Learned estimates of DFT results for materials that may not exist (not first-principles results).

ML-r²SCAN with HSE06 band edges run on AlN (0001) with an α-FeSi₂ overlayer (remark: this method failed a lab check) finished: electron barrier = 2.43 eV